Estimated by a model fitted to DFT

{"compound": "ferroelectric orthorhombic HfO2", "system": "vacancy–N complex (V_Hf–N_O)", "method": "estimated HSE06", "complex binding energy for N_O⁺³ + V_Hf⁰ → (N_O-V_Hf)⁺³ (positive means attraction) [eV]": 5.73}